Estimates for ideal, clean interfaces

film of fcc Al(100) on rutile RuO2(110) by estimated r2SCAN+rVV10 → work of separation W_sep 3.5 J m⁻²
film of orthorhombic Cs2P3(111) on 4H-CdBr2(0001) by estimated r2SCAN+rVV10 → work of separation W_sep 0.29 J m⁻²
film of oP10-CrB4(100) on cubic Fe(100) by estimated r2SCAN+rVV10 → work of separation W_sep 6 J m⁻²
Fm-3m Na2Te(111) on P63/mmc BN(0001) by estimated r2SCAN+rVV10 → work of separation W_sep 0.23 J m⁻²
Fm-3m Al(111) on P21/c Ba3As14(010) by estimated r2SCAN+rVV10 (remark: this method failed a lab check: work of separation) → work of separation W_sep 0.68 J m⁻²
film of MoSi2-type TaNi2(112) on cubic TiN(100) by estimated r2SCAN+rVV10 → work of separation W_sep 2.57 J m⁻²
P213 PdGa(110) on P-3m1 HfSe2(0001) by estimated r2SCAN+rVV10 (remark: this method failed a lab check: work of separation) → work of separation W_sep 0.69 J m⁻²
film of cubic PbTe(110) on cubic ScPdSb(110) by estimated r2SCAN+rVV10 → work of separation W_sep 1.65 J m⁻²
Pca21 ZrO2(100) on P2/c InTaO4(010) by estimated r2SCAN+rVV10 → work of separation W_sep 2.52 J m⁻²
film of cubic YZn(110) on monoclinic BiVO4(010) by estimated r2SCAN+rVV10 (remark: this method failed a lab check: work of separation) → work of separation W_sep 2.26 J m⁻²
film of tetragonal CaMoO4(001) on orthorhombic TcP3(100) by estimated r2SCAN+rVV10 → work of separation W_sep 0.42 J m⁻²
film of cubic LaPb3(110) on rhombohedral Sr2NI(0001) by estimated r2SCAN+rVV10 (remark: this method failed a lab check: work of separation) → work of separation W_sep 0.52 J m⁻²
film of rhombohedral Ba3Nb2O8(0001) on rhombohedral Bi2Se3(0001) by estimated r2SCAN+rVV10 → work of separation W_sep 0.26 J m⁻²
film of hcp Er(10-10) on tetragonal Ba2PbO4(001) by estimated r2SCAN+rVV10 (remark: this method failed a lab check: work of separation) → work of separation W_sep 3.29 J m⁻²
film of hexagonal NiSb(0001) on monoclinic PbTi3O7(001) by estimated r2SCAN+rVV10 (remark: this method failed a lab check: work of separation) → work of separation W_sep 1.82 J m⁻²
Pm-3m NbIr3(100) on P42/n Zr3Si(100) by estimated r2SCAN+rVV10 → work of separation W_sep 5.36 J m⁻²
film of cubic Si(111) on β-Ag2MoO4(111) by estimated r2SCAN+rVV10 → work of separation W_sep 1.85 J m⁻²
P63mc Ru7B3(11-20) on Im-3m Fe(110) by estimated r2SCAN+rVV10 → work of separation W_sep 4.94 J m⁻²
film of rhombohedral NiS(11-20) on orthorhombic Ru5Si3(010) by estimated r2SCAN+rVV10 → work of separation W_sep 2.76 J m⁻²
film of cubic FeCo(110) on tetragonal LaCuOS(102) by estimated r2SCAN+rVV10 (remark: this method failed a lab check: work of separation) → work of separation W_sep 1.64 J m⁻²
film of trigonal TiTe2(0001) on cubic GaP(111)B by estimated r2SCAN+rVV10 (remark: this method failed a lab check: work of separation) → work of separation W_sep 0.48 J m⁻²
P4/mmm NbIr(110) on P63/mmc Zn(0001) by estimated r2SCAN+rVV10 → work of separation W_sep 3.02 J m⁻²
P3121 AlAsO4(01-12) on R-3 NaBiO3(0001) by estimated r2SCAN+rVV10 → work of separation W_sep 0.32 J m⁻²
Im-3m Nb(100) on P4/nmm LaOCl(001) by estimated r2SCAN+rVV10 (remark: this method failed a lab check: work of separation) → work of separation W_sep 0.76 J m⁻²